Output of a DFT surrogate for possibly hypothetical materials:

Task: estimate the ML-HSE06 hybrid DFT result for As vacancy in MgInAsSe (R3m) (remark: further charges may be stable).
Answer: ε(+/0) − E_v 0.89 eV

Q: What does ML-HSE06 hybrid DFT give for a substitutional O impurity at the F site in beta-BaZrF6 (remark: further charges may be stable)?
A: The ε(+/0) − E_v is 2.43 eV.

Task: estimate the ML-HSE06 hybrid DFT result for an O interstitial in YGaO3 (R3c) (remark: further charges may be stable).
Answer: ε(+/0) − E_v 0.91 eV

Q: What does ML-HSE06 hybrid DFT give for a substitutional vanadium impurity at the Si site in Li4SiO4 (Cmcm) (remark: further charges may be stable)?
A: The ε(+/0) − E_v is 3.18 eV.